# Neural-network predictions for materials that may not exist (not simulated directly)

ML-r2SCAN+rVV10 with HSE06 band edges predicts that the Pb(100)–ML α-In2Se3 (tetrahedral In down) interface (remark: this method failed a lab check) has an electron barrier of 0.16 eV.
ML-r2SCAN+U gives LiFeF4 (space group P21/c, no. 14) a hole mass of 8.8 m_e.